A fitted model's guesses for materials that may not exist (not first-principles results):

Formula	Functional	Barrier height ΦBn [eV]
NiAl(110) on TiO2-ended BaTiO3(001) (cubic perovskite structure)	ML-r²SCAN+rVV10 with HSE06 band edges	-0.04
Au(111) coating on NaCl(110)	ML-r²SCAN+rVV10 with HSE06 band edges	3.57
Sb(0001) coating on polar orthorhombic hafnia-type ZrO2(110)	ML-r²SCAN+rVV10 with HSE06 band edges	2.85
Cu(111) on TiO2-ended BaTiO3(001) (cubic perovskite structure)	ML-r²SCAN+rVV10 with HSE06 band edges	0.00
Cd(0001) coating on LiF(001)	ML-r²SCAN+rVV10 with HSE06 band edges	5.93
Ag(001) coating on ZnAl2O4(001)	ML-r²SCAN+rVV10 with HSE06 band edges	2.33
Pt(111) coating on Mg-terminated KMgF3(001)	ML-r²SCAN+rVV10 with HSE06 band edges	5.72
Al(001) coating on tetragonal zirconia-type ZrO2(101)	ML-r²SCAN+rVV10 with HSE06 band edges	1.22
Zn(0001) on CaWO4(001) (scheelite structure)	ML-r²SCAN+rVV10 with HSE06 band edges	1.05
Au(001) on KBr(001) (rock salt structure)	ML-r²SCAN+rVV10 with HSE06 band edges	2.95
Al3Sc(111) coating on Y2SiO5(001)	ML-r²SCAN+rVV10 with HSE06 band edges	2.57
Ru(0001) coating on YF3(010)	ML-r²SCAN+rVV10 with HSE06 band edges	3.81